| formula | space group | method | optical birefringence at 589 nm |
|---|---|---|---|
| BaCaMgAsP | Cmc21 | ML-r2SCAN+rVV10 shifted to the HSE06 gap | 0.119 |
| InCdCsBr6 | P312 | ML-r2SCAN+rVV10 shifted to the HSE06 gap | 0.0130 |
| NiMgP4O12 | C2/c | ML-r2SCAN+U shifted to the HSE06 gap | 0.028 |
| K8H5F3 | R-3m | ML-r2SCAN+rVV10 shifted to the HSE06 gap | 0.0030 |